Values estimated by a neural network (not calculations).

## AlGaN (56.25% Al)/InAlN (18.75% In) heterojunction on a (0001) AlN substrate
ML-HSE06+SOC results
remark: this method failed a lab check
conduction-band edge of In₀.₁₈₇₅Al₀.₈₁₂₅N above that of Al₀.₅₆₂₅Ga₀.₄₃₇₅N: -0.5 eV

## Ca₇HfGe₄PdPt₇ (space group Cmc2₁)
ML-r2SCAN, from the Fermi surface results
average plasma frequency: 2.6 eV

## β-Al₀.₂₅In₀.₅Ga₁.₂₅O₃/β-(Al₀.₇₅Ga₀.₂₅)₂O₃ heterojunction on a (001) β-Al₀.₅In₀.₅GaO₃ substrate
an ML model of a dielectric-dependent hybrid+SOC results
remark: this method failed a lab check
conduction-band edge of β-Al₁.₅Ga₀.₅O₃ above that of β-Al₀.₂₅In₀.₅Ga₁.₂₅O₃: 1.2 eV

## TiPdGe/c-BN(110) metal-semiconductor junction
ML-r2SCAN with HSE06 band edges results
remark: this method failed a lab check
Schottky barrier height for electrons: 3.1 eV

## amorphous Ga39Y35Si26 oxide
ML-DFT-r2SCAN results
remark: a learned potential made the glass
total dielectric constant (electronic + ionic): 12

## non-crystalline Si-Mg-O-N (cation ratio Si:Mg = 93:7, N/(N+O) = 0.14)
ML-r2SCAN with HSE06's shift results
remark: a learned potential made the glass; this method failed a lab check
estimated Tauc optical gap: 6.2 eV

## NaCa3Ag6AuF14 (space group P-1)
ML-r2SCAN+U and HSE06 results
static dielectric constant: 8

## NaCuBeSiTe₄ (space group I4̄), missing silicon atom
ML-DFT-HSE06 results
remark: further charges may be stable
(+1/0) charge transition level above the VBM: 0.3 eV

## Y2SiI2 (space group R-3m), interstitial H
an ML model of the study of a defect (r2SCAN+rVV10, against HSE06's band edges) results
remark: further charges may be stable
defect formation energy at mid-gap under the most favorable growth conditions: 0.6 eV

## potassium niobate/bismuth scandate heterojunction on a (001) PrScO₃ substrate
an ML model of a dielectric-dependent hybrid+SOC results
remark: this method failed a lab check
conduction-band edge of BiScO₃ above that of KNbO₃: 1.2 eV

## Mn₂Cu₂Al₃ (space group Cmmm)
ML-DFT-r2SCAN results
incompressibility: 113 GPa

## CuZn(110) on Zr-ended SrZrO3(101) (orthorhombic perovskite structure)
ML-r2SCAN+rVV10 results
remark: this method failed a lab check
ideal work of separation (W_sep): 1.1 J/m²

## InN₂ (space group C2/c)
ML-DFT-r2SCAN results
electron-phonon resistivity at 300 K: 28 uOhm cm

## Mg₂ZrO₄ (space group C2/m)
ML-DFT-r2SCAN results
electron effective mass m*: 0.9 m0

## film of lithium chloride (100) on barium hexafluorostannate (101̄0)
ML-r2SCAN+rVV10 with HSE06 band edges results
valence-band edge of LiCl above that of BaSnF₆: 3.5 eV

## tin monosulfide (100)/AlInN₂(010) [wurtzite (10-10)] interface, coincidence cell 4
ML-r2SCAN+rVV10 results
remark: this method failed a lab check
separation work: 1.1 J/m²